# Surrogate-model predictions for real and hypothetical materials (not calculations)

ML-r2SCAN+rVV10 with HSE06 band edges run on monolayer BiOBr on Bi(01-12) (remark: this method failed a lab check) finished: barrier height ΦBn = -0.34 eV
ML-r2SCAN+rVV10 run on Fr2MoHBr4Cl [P21, no. 4] finished: electron effective mass = 7.8 m_e
ML-r2SCAN meta-GGA run on BaSr26O27 [Fm-3m, no. 225] finished: clamped-ion dielectric permittivity ε(∞) = 3.41
an ML model of a dielectric-dependent hybrid with spin–orbit coupling run on β-Al0.25Ga1.75O3/β-Al0.75In0.5Ga0.75O3 on β-Al0.25In0.25Ga1.5O3(−201) (remark: this method failed a lab check) finished: CBM of β-Al0.75In0.5Ga0.75O3 relative to β-Al0.25Ga1.75O3 = 0.13 eV